Calculated results with some random noise added

formula & space group & system & method & result \\
\hline
polar orthorhombic HfO2 & Pca21 & Sc-on-Hf substitution and the La_Hf substitutional defect side by side & approximate HSE06 & fixed-charge binding energy (q = -2) 0.02 eV \\
hexagonal La2O3 & P-3m1 & strontium in place of one lanthanum atom paired with a hydrogen atom at an interstitial site & approximate HSE06 & binding energy of the -2 complex -0.52 eV \\
m-ZrO2 & - & Ga on the Zr sublattice and the Cl-on-O substitution side by side & approximate HSE06 & binding energy (positive if they attract) (Fermi level at the conduction band's bottom) 1.32 eV \\
diamond & - & 1NN complex of B at a site normally held by C with substitutional Ge on the C site & approximate HSE06 & energy lowering upon pairing, B_C(-1) + Ge_C(0) + h⁺ → B_C–Ge_C(0) 0.61 eV \\